Q: What does ML-HSEsol give for beryllium oxide (BeO) (#186) (remark: without LO-TO splitting)?
A: The top zone-centre optical mode is 915 1/cm.

Task: estimate the ML-r2SCAN meta-GGA result for Y6MnGe2S14 (#148) (remark: without LO-TO splitting).
Answer: top zone-centre optical mode 420 1/cm

Q: What does ML-r2SCAN meta-GGA give for calcium titanate (CaTiO3) (#36) (remark: without LO-TO splitting)?
A: The top zone-centre optical mode is 807 1/cm.

Task: estimate the ML-r2SCANh result for TlLa(SO4)2 (#154) (remark: without LO-TO splitting).
Answer: top zone-centre optical mode 1230 1/cm

Task: estimate the ML-HSE06 hybrid DFT result for Hf3SnO8 (#121) (remark: without LO-TO splitting).
Answer: top zone-centre optical mode 727 1/cm

Task: estimate the ML-r2SCAN meta-GGA result for LaTiF7 (P21/c) (remark: without LO-TO splitting).
Answer: top zone-centre optical mode 664 1/cm

Task: estimate the ML-r2SCAN+rVV10 result for YInTeSe (#160) (remark: without LO-TO splitting).
Answer: top zone-centre optical mode 182 1/cm

Q: What does ML-r2SCAN meta-GGA give for Al3In3B2N8 (#1) (remark: without LO-TO splitting)?
A: The top zone-centre optical mode is 963 1/cm.

Task: estimate the ML-r2SCAN+rVV10 result for SrSnS3 (#62) (remark: without LO-TO splitting).
Answer: top zone-centre optical mode 344 1/cm

Task: estimate the ML-HSE06 hybrid DFT result for Li2Zr12O25 (#1) (remark: without LO-TO splitting).
Answer: top zone-centre optical mode 824 1/cm

Task: estimate the ML-r2SCAN+U result for Ca3ZnMnO6 (#167) (remark: without LO-TO splitting).
Answer: top zone-centre optical mode 667 1/cm

Q: What does ML-r2SCANh give for HfMg6TiO10 (#42) (remark: without LO-TO splitting)?
A: The top zone-centre optical mode is 740 1/cm.

Q: What does ML-r2SCAN+rVV10 give for RaSr2Bi2 (#164) (remark: without LO-TO splitting)?
A: The top zone-centre optical mode is 119 1/cm.

Task: estimate the ML-r2SCAN meta-GGA result for YMg2B2N4Br (#164) (remark: without LO-TO splitting).
Answer: top zone-centre optical mode 1788 1/cm

Q: What does ML-r2SCAN+rVV10 give for La6P2Te3S (#12) (remark: without LO-TO splitting)?
A: The top zone-centre optical mode is 259 1/cm.

Task: estimate the ML-r2SCAN meta-GGA result for PbBiO2Cl (#63) (remark: without LO-TO splitting).
Answer: top zone-centre optical mode 526 1/cm